These calculated values have been blurred a little, so none is exact

* monoclinic hafnium(IV) oxide, F interstitial defect next to a Sn-on-Hf substitution: approximate hybrid DFT (HSE06) (remark: Sn_Hf–F_i can rearrange into a lower defect; the host may rearrange around F_i(0); F_i can rearrange into a lower defect) E_b (Sn_Hf^{×} + F_i^{×} -> (Sn_Hf–F_i)^{×}, positive means attraction) -0.08 eV